Machine-learning estimates, not calculations

## monoclinic HfO2 (P21/c), In on Hf's site next to interstitial Fe
ML-HSE results
remark: shallow levels aren't counted
trap level E_t − E_v (2-/3-): 5.5 eV